# Learned estimates of DFT results for possibly hypothetical materials (not calculations)

Within ML-DFT (r2SCAN), the neutral Ga vacancy (VGa) in orthorhombic MgGa [Pnma] (Ga-rich limit) is found to have an E_f of 0.63 eV.
Within ML-DFT (r2SCAN), the largely disordered WY/Al2O3 interface, interfacial oxygen 4.5 nm⁻² (remark: a learned potential made the glass) is found to have an unrelaxed Wad of 3.47 J m⁻².
the TiSi2-type RuAl2(101)/orthorhombic TiSi(001) interface was studied in ML-r2SCAN+rVV10 (remark: this method failed a lab check), where its work per unit area to separate the interface into two free surfaces equals 2.93 J m⁻².
The (210) surface of Fr2TcCl6 [Fm-3m] was studied in ML-r2SCAN+rVV10, where its E_vac − E_VBM equals 6.24 eV.
a-Si0.66Al0.34O1.308N0.348 was studied in ML-DFT (r2SCAN) (remark: a learned potential made the glass), where its ΔEf equals -2.51 eV per atom.
Within ML-r2SCAN+rVV10, single-layer MoTe2 contacted by Tl(10-10) is found to have a work per unit area to rigidly separate the interface of 0.43 J m⁻².
Within ML-optB86b-vdW, orthorhombic Sn3Bi2Te6 [Cmcm] is found to have an estimated bandgap of 0.00 eV.
Within ML-r2SCAN on a learned potential's paths, V_Co migration in hexagonal In3CoLu8 [P63mc] (path: the easiest) is found to have a migration energy barrier of 2.69 eV.
Within ML-DFT (r2SCAN), a-SiO2/(Ag,W)Ox/a-HfO2 (interlayer with Ag:W = 50:50 and 3.6×10¹⁴ cations cm⁻²) (remark: a learned potential made the glass; this method failed a lab check; the HfO2 is largely crystalline) is found to have a change in threshold voltage of -0.679 V.
the TaGe2/CdTe(110) metal-semiconductor junction was studied in ML-DFT (r2SCAN), where its interfacial energy σ equals 1.28 J m⁻².
Within ML-r2SCAN+rVV10 with HSE06 band edges, the Zn(0001)/ThO2(110) interface is found to have an n-type SBH of 2.75 eV.
A (211)-oriented surface of monoclinic Be2Ti [P21/m] was studied in ML-r2SCAN+rVV10, where its WF equals 4.31 eV.
rhombohedral Nb2Sr3O8 [R-3m] was studied in ML-r2SCAN0, where its formation energy equals -3.17 eV per atom.
Within ML-DFT (r2SCAN), monoclinic Pt5SbSe3 [P21] is found to have a formation energy of -0.34 eV per atom.
Within ML-DFT (r2SCAN), a-(In2O3)0.408(CaO)0.592 (remark: a learned potential made the glass) is found to have a zero-frequency dielectric constant of 14.5.
Ni64W32Ge4 metallic glass was studied in ML-DFT (r2SCAN) (remark: a learned potential made the glass), where its energy of formation equals 0.13 eV per atom.